Rough figures, taken from calculations and perturbed at random

β-Ga2O3 [C2/m], Si_Ga substitution beside substitutional beryllium on the gallium sublattice / approximate HSE06 / binding energy (positive if they attract) (Be_Ga(-1) + Si_Ga(+1) → Be_Ga–Si_Ga(0)): 0.43 eV